Machine-learning estimates, not calculations

4H-SiC, Al at a Si site beside an Al atom occupying a Si site by estimated HSE06 (remark: shallow levels aren't counted) → energy of the 0/-1 transition above the valence band top 0.25 eV
3C-GaP, first-neighbour pair formed by the Li-on-Ga substitution and Mg occupying one Ga site by estimated HSE06 → binding energy associated with Li_Ga(0) + Mg_Ga(-1) → Li_Ga–Mg_Ga(-1) 0.25 eV
α-quartz SiO2, Cu interstitial with a vacancy left by a missing Si atom as its nearest neighbour by surrogate HSE06 (remark: shallow levels aren't counted) → transition level above valence band (-1/-2) 5.02 eV
anatase TiO2, Mg_Ti-Mo_Ti pair by estimated HSE06 (remark: shallow levels aren't counted) → transition level for +2/0 relative to the VBM 0.95 eV
Ga2O3 (C2/m), Pd migration by the interstitial mechanism, β-phase, charge +4 by ML-estimated r2SCAN → migration barrier 1.5 eV
zinc-blende SiGe, C replacing a Si atom paired with an extra, interstitial Fe atom, an ordered alloy by ML-HSE06 → reaction energy gain for C_Si(0) + Fe_i(0) → C_Si–Fe_i(0) 0.07 eV
InGaZnO4 (P2/m), 1NN complex of substitutional Ge on the In site with a single P atom replacing O, an ordered alloy by ML-HSE06 → charge-conserving binding energy for Ge_In(+1) + P_O(+1) → Ge_In–P_O(+2) 0.23 eV
HfO2 (P21/c), +6 state of interstitial W, monoclinic by estimated r2SCAN → rate-limiting migration barrier 2.46 eV
wurtzite AlN, Lu on the Al sublattice and one Be atom in place of a host Al atom on neighbouring sites by ML-predicted HSE06 → binding energy (positive if they attract) (Fermi level at the conduction band's bottom) 0.17 eV
fluorite CaF2, complex of Si replacing a Ca atom and a C interstitial by ML-predicted HSE06 → binding energy of the pair in charge state -3 1.81 eV
B4 ZnO, vacant Zn site directly beside the Be-on-Zn substitution by ML-predicted HSE06 → binding energy (positive if they attract) (between neutral defects) 0.49 eV
wurtzite GaN, C on Ga's site next to interstitial Cu by estimated HSE06 → fixed-charge binding energy for C_Ga(+1) + Cu_i(-1) → C_Ga–Cu_i(0) 2.89 eV